Estimates for ideal, clean interfaces

## In(101) on an YSi(010) substrate
ML-r²SCAN+rVV10 results
remark: this method has passed no lab check, and failed one on pairs that react
work of separation: 1.56 J/m²

## Pb(001) on Pd2Si(0001) (Fe2P structure)
ML-r²SCAN+rVV10 results
remark: this method has passed no lab check, and failed one on pairs that react
work of separation: 1.84 J/m²

## Bi(0001) on a Nb-terminated Nb2AlC(0001) substrate
ML-r²SCAN+rVV10 results
remark: this method has passed no lab check, and failed one on pairs that react
work of separation: 2.13 J/m²

## P4/mmm NbIr(101) on P3221 SiO2(10-10)
ML-r²SCAN+rVV10 results
remark: this method failed a lab check: work of separation
work of separation: 2.78 J/m²

## CaF2(111) (Fm-3m) deposited on SnTe(111) (Fm-3m)
ML-r²SCAN+rVV10 results
work of separation: 0.2 J/m²

## SiSe2(010) (Ibam) deposited on CaCl2(010) (Pnnm)
ML-r²SCAN+rVV10 results
work of separation: 0.22 J/m²

## TaN(10-10) (P-6m2) deposited on Zr(10-10) (P6_3/mmc)
ML-r²SCAN+rVV10 results
work of separation: 3.56 J/m²

## F-43m SiC(100) on P42/mnm GeO2(100)
ML-r²SCAN+rVV10 results
work of separation: 4.14 J/m²